ML estimates for materials that may not exist

| crystal | space group | theory | G-modulus [GPa] |
|---|---|---|---|
| RbBaTa2Nb3O9 | P4mm | ML-DFT (r2SCAN) | 120 |